Surrogate-model predictions

ML-predicted r2SCAN+rVV10 run on FePt(100) [P4/mmm]/Co2MnGa(110) [Fm-3m] stack finished: work of separation per unit area = 4.42 J/m²